These calculated values have been blurred a little, so none is exact.

Estimated electron barrier from the first layer into the second for an AlGaN (Al content 56.25%)/AlN heterostructure, pseudomorphic on GaN(0001) (approximate HSE06 + spin-orbit coupling): about 0.7 eV.
Within the approximate r2SCAN approximation, the lowest energy found relative to the nearest pair (charge -1, 4.16 Å apart) for a tantalum–carbon defect pair (Ta<sub>Hf</sub>–C<sub>O</sub>) in ferroelectric orthorhombic HfO<sub>2</sub> takes the value about 0.85 eV.
The electron barrier from the lower sheet into the upper for 1L-HgI<sub>2</sub>/1L-MoSSe, according to approximate r²SCAN+rVV10 with HSE06 band edges, is -0.4 eV.
For reference, the approximate r²SCAN+rVV10 with HSE06 band edges electron barrier for a Cmcm VB(111)/R3m KBrO<sub>3</sub>(11-20) stack (remark: this method failed a lab check: a barrier's change between two metals on one substrate) is about 1.9 eV.
Entry for Sb migration by the interstitial mechanism in ZnS (F-43m, zinc-blende, charge +1): approximate HSE06 migration barrier (in all three dimensions) = 1.2 eV.
Using approximate PBE0, we find that the binding energy (positive if they attract) (F_O(+1) + Ti_Mg(0) → F_O–Ti_Mg(+1)) for a titanium–fluorine defect pair (Ti<sub>Mg</sub>–F<sub>O</sub>) in B1 MgO is 0.1 eV.
The approximate HSE06 result for the binding energy (positive if they attract) (between neutral defects) of a vacancy–chlorine defect pair (V<sub>Se</sub>–Cl<sub>Se</sub>) in 2H-Se<sub>2</sub>W (P6<sub>3</sub>/mmc, #194) is about 0.73 eV.
The value we adopt for the approximate r2SCAN transition level above valence band (0/-2) of an oxygen–hafnium divacancy (V<sub>O</sub>–V<sub>Hf</sub>) in hafnon (HfO<sub>4</sub>Si) is about 0.71 eV.
Approximate r2SCAN puts the migration barrier (in all three dimensions) for Zn migration by the interstitial mechanism in Ge (Fd-3m, diamond-cubic, charge 0) (remark: At the lowest form or the saddle a carrier is only weakly bound, and spreads over much of the supercell) at 0.38 eV.
Approximate r²SCAN (VASP, relaxed) predicts the shift of the electron barrier for a-Ti<sub>0.50</sub>Si<sub>0.50</sub>/Si interface model 22 with Ga_Si in plane 3 (site 2, 4 Si in the first shell) to be 0.72 eV.
Within the approximate HSE06 approximation, the transition level below conduction band (0/-1) for a carbon–carbon defect pair (C<sub>O</sub>–C<sub>O</sub>) in HfO<sub>2</sub> (Pca2<sub>1</sub>, #29) (remark: a level of C_O–C_O may be missing) takes the value about 2.17 eV.
